These calculated values have been blurred a little, so none is exact

* wurtzite aluminium nitride, silicon replacing aluminum neighboring yttrium replacing aluminum (Si_{Al}–Y_{Al}): approximate HSE06 (0/-) level relative to the valence band maximum 5.56 eV
* beta-Ga2O3 (space group C2/m), Be on Ga's site next to Sn on Ga's site: approximate HSE06 pairing energy for (Be_{Ga}–Sn_{Ga})^0 from Be_{Ga}^- + Sn_{Ga}^+ (energy released on pairing) 0.61 eV
* quartz (silicon(IV) oxide) (space group P3221), hafnium replacing silicon neighboring nitrogen replacing oxygen (Hf_{Si}–N_{O}): approximate HSE06 (remark: Hf_Si–N_O(+3) may not be converged) pairing energy for (Hf_{Si}–N_{O})^3+ from Hf_{Si}^0 + N_{O}^+ + 2 h⁺ (energy released on pairing) 1.85 eV
* ferroelectric orthorhombic hafnium dioxide, silicon replacing hafnium neighboring strontium replacing hafnium (Si_{Hf}–Sr_{Hf}): approximate HSE06 (remark: some electrons of Si_Hf–Sr_Hf(-4) may be the host's own) pairing energy for (Si_{Hf}–Sr_{Hf})^4- from Si_{Hf}^2- + Sr_{Hf}^2- (energy released on pairing) -0.32 eV
* 4H-carborundum, aluminum replacing silicon neighboring beryllium replacing silicon (Al_{Si}–Be_{Si}): approximate HSE06 (0/-) level relative to the valence band maximum 0.39 eV
* diamond cubic Si (space group Fd-3m), Au on Si's site next to In on Si's site: approximate HSE06 pairing energy for neutral pair from neutral constituents (energy released on pairing) 1.71 eV
* ZrO2 (space group P42/nmc), Al migration by the vacancy mechanism, tetragonal, on Zr's site, paired with a vacancy of Zr, charge -5: approximate r2SCAN (remark: The guest and the vacancy have formal charges of one sign, so they may repel, and be kept together only by the definition; With this defect the whole of the smaller supercell can distort from the tetragonal structure, and fall in r2SCAN by 0.8 eV; The lowest form's or the saddle's largest moves, in the smaller cell and then in HSE06, add up to over 0.8 Å, so HSE06's value is less sure) ΔEm ([0 0 1] direction) 2.08 eV
* TiO2 (space group P42/mnm), F migration by the interstitial mechanism, rutile, charge -1: approximate HSE06 (remark: In r2SCAN a form with the displaced host atom further from the guest, or the host further rearranged, lies up to 0.2 eV below the lowest compact form) ΔEm ([0 0 1] direction) 0.2 eV
* rhombohedral lanthanum aluminum oxide, nitrogen replacing oxygen neighboring hydrogen at an interstitial site (N_{O}–H_{i}): approximate HSE06 (remark: the host may rearrange around N_O–H_i(+2)) (4+/2+) level relative to the valence band maximum 0.98 eV
* zinc-blende ZnTe (space group F-43m), interstitial germanium diffusion, charge state 0: approximate r2SCAN (remark: The lowest form's or the saddle's largest moves, in the smaller cell and then in HSE06, add up to over 0.8 Å, so HSE06's value is less sure) 3D migration barrier 0.4 eV
* alpha-Al2O3 (space group R-3c), Y on Al's site next to Zr on Al's site: approximate HSE06 (remark: some electrons of Y_Al–Zr_Al(-2) may be the host's own) (-/2-) level's depth below the conduction band minimum 0.05 eV
* tetragonal tin(II) oxide (space group P4/nmm), interstitial vanadium diffusion, charge state +2, unpaired electrons: 3: approximate HSE06 migration barrier within the (0 0 1) plane 1.45 eV